Estimates from a network trained on simulations for real and hypothetical materials.

ML-r2SCAN+rVV10 predicts that 2L-CuCrS3 (remark: this method failed a lab check) has an energy per unit area required to separate the layers of 0.437 J/m².

ML-r2SCAN+rVV10 gives 2L-WO2 (remark: this method failed a lab check) an energy per unit area required to separate the layers of 0.432 J/m².

ML-r2SCAN+rVV10 predicts that 2L-Ni2SbTe2 (remark: this method failed a lab check) has an energy per unit area required to separate the layers of 0.423 J/m².

ML-r2SCAN+rVV10 gives bilayer CuBiP2Se6 (space group 148) (remark: this method failed a lab check) an energy per unit area required to separate the layers of 0.271 J/m².

ML-r2SCAN+rVV10 gives 2L-Bi2SeS2 (remark: this method failed a lab check) an energy per unit area required to separate the layers of 0.273 J/m².

ML-r2SCAN+rVV10 predicts that 2L-ZnPSe3 (remark: this method failed a lab check) has an energy per unit area required to separate the layers of 0.260 J/m².

ML-r2SCAN+rVV10 gives 2L-HfBr2 (remark: this method failed a lab check) an energy per unit area required to separate the layers of 0.255 J/m².

ML-r2SCAN+rVV10 gives 2L-CaHBr (remark: this method failed a lab check) an energy per unit area required to separate the layers of 0.278 J/m².

ML-r2SCAN+rVV10 predicts that bilayer VTe2 (remark: this method failed a lab check) has an energy per unit area required to separate the layers of 0.361 J/m².

ML-r2SCAN+rVV10 predicts that 2L-SbBiO3 (remark: this method failed a lab check) has an energy per unit area required to separate the layers of 0.403 J/m².

ML-r2SCAN+rVV10 predicts that 2L-Lu2Te3 (remark: this method failed a lab check) has an energy per unit area required to separate the layers of 0.274 J/m².

ML-r2SCAN+rVV10 predicts that 2L-Nb2PdTe6 (remark: this method failed a lab check) has an energy per unit area required to separate the layers of 0.360 J/m².

ML-r2SCAN+rVV10 predicts that 2L-Ca2NiO2Br2 (remark: this method failed a lab check) has an energy per unit area required to separate the layers of 0.277 J/m².

ML-r2SCAN+rVV10 predicts that 2L-Nb2CSe2 (remark: this method failed a lab check) has an energy per unit area required to separate the layers of 0.386 J/m².

ML-r2SCAN+rVV10 gives 2L-Sr2CuO2Cl2 (remark: this method failed a lab check) an energy per unit area required to separate the layers of 0.332 J/m².

ML-r2SCAN+rVV10 gives bilayer AlI(IH) (remark: this method failed a lab check) an energy per unit area required to separate the layers of 0.174 J/m².

ML-r2SCAN+rVV10 gives 2L-V2Se5 (remark: this method failed a lab check) an energy per unit area required to separate the layers of 0.337 J/m².

ML-r2SCAN+rVV10 gives 2L-Zr2SiAsSe2 (remark: this method failed a lab check) an energy per unit area required to separate the layers of 0.417 J/m².

ML-r2SCAN+rVV10 predicts that 2L-AlTe (remark: this method failed a lab check) has an energy per unit area required to separate the layers of 0.215 J/m².

ML-r2SCAN+rVV10 predicts that 2L-SnPO3F (remark: this method failed a lab check) has an energy per unit area required to separate the layers of 0.312 J/m².

ML-r2SCAN+rVV10 predicts that 2L-TaRhTe4 (remark: this method failed a lab check) has an energy per unit area required to separate the layers of 0.356 J/m².

ML-r2SCAN+rVV10 gives 2L-Ta3SI7 (remark: this method failed a lab check) an energy per unit area required to separate the layers of 0.262 J/m².

ML-r2SCAN+rVV10 gives bilayer TiCaTe3 (remark: this method failed a lab check) an energy per unit area required to separate the layers of 0.312 J/m².

ML-r2SCAN+rVV10 predicts that 2L-CdMn2O2F2 (remark: this method failed a lab check) has an energy per unit area required to separate the layers of 0.403 J/m².